Surrogate-model predictions

| Compound | Method | Remark | W_sep [J m-2] |
|---|---|---|---|
| Fm-3m titanium carbide (100) on a P-6m2 niobium nitride (10-12) substrate | surrogate r2SCAN+rVV10 | - | 3.93 |
| Fm-3m scandium monoselenide (100) on a P4/nmm lanthanum oxybromide (001) substrate | surrogate r2SCAN+rVV10 | this method failed a lab check: work of separation | 0.26 |
| interface between nickel(001) and rhenium trioxide (110) | surrogate r2SCAN+rVV10 | this method has passed no lab check, and failed one on pairs that react | 1.38 |
| R-3c Ni3C(01-12) on Pm-3m MgAu(110) | surrogate r2SCAN+rVV10 | - | 3.07 |
| I4/mcm Ta2Ni(211) on a F-43m gallium phosphide (100) substrate | surrogate r2SCAN+rVV10 | this method failed a lab check: work of separation | 3.58 |
| Fm-3m K2SnCl6(100) on I4/mmm OsAl2(001) | surrogate r2SCAN+rVV10 | - | 0.42 |
| Fm-3m zirconium dodecaboride (100) on a Fm-3m thorium monoselenide (100) substrate | surrogate r2SCAN+rVV10 | - | 2.52 |
| Fd-3m YRh2(110) on Im-3m Nb(110) | surrogate r2SCAN+rVV10 | - | 4.39 |
| Cmcm CrB(010) on P-31c Ti3O(10-10) | surrogate r2SCAN+rVV10 | - | 4.21 |
| P4/mmm Sr2Nb5O9(001) on a Pm-3m PaIr3(111) substrate | surrogate r2SCAN+rVV10 | - | 2.06 |
| Pbcn divanadium carbide (010) on an I4/mmm NbGa3(101) substrate | surrogate r2SCAN+rVV10 | - | 3.78 |
| R-3m Ba3As2O8(0001) on a R-3 calcium hexafluoroplatinate (01-12) substrate | surrogate r2SCAN+rVV10 | - | 0.35 |
| P63/mcm Sc5Ge3(10-10) on R-3 Pd20Te7(01-12) | surrogate r2SCAN+rVV10 | - | 3.45 |
| R-3m HgIn(11-20) on a C2/m Ni3Sn4(100) substrate | surrogate r2SCAN+rVV10 | - | 2.09 |
| P63/mmc Ti2AlC(0001) on an I-42d copper aluminum disulfide (101) substrate | surrogate r2SCAN+rVV10 | this method failed a lab check: work of separation | 2.69 |
| interface between silver(001) and beryllium oxide (10−10) | surrogate r2SCAN+rVV10 | this method failed a lab check: a work of adhesion's change between two substrates | 0.58 |
| P63/mmc Pt2Si3(0001) on an I4/mmm indium(101) substrate | surrogate r2SCAN+rVV10 | - | 1.95 |
| Pm-3m NbIr3(111) on a R3m indium monoselenide (0001) substrate | surrogate r2SCAN+rVV10 | this method failed a lab check: work of separation | 1.15 |
| Pm-3m RbAu(110) on F-43m GaN(110) | surrogate r2SCAN+rVV10 | - | 0.8 |
| F-43m gallium arsenide (111)B on a Pnma lead bromide (001) substrate | surrogate r2SCAN+rVV10 | - | 0.32 |
| interface between zirconium(0001) and TaN-terminated ε-TaN-type tantalum nitride (11−21) | surrogate r2SCAN+rVV10 | this method has passed no lab check, and failed one on pairs that react | 4.19 |
| F-43m zinc sulfide (111)B on a P-3m1 GST(0001) substrate | surrogate r2SCAN+rVV10 | - | 0.38 |
| P-3m1 HfTe2(0001) on Pm-3m PrB6(111) | surrogate r2SCAN+rVV10 | - | 0.47 |
| I41md niobium arsenide (103) on a P21/m zirconium triselenide (001) substrate | surrogate r2SCAN+rVV10 | this method failed a lab check: work of separation | 0.58 |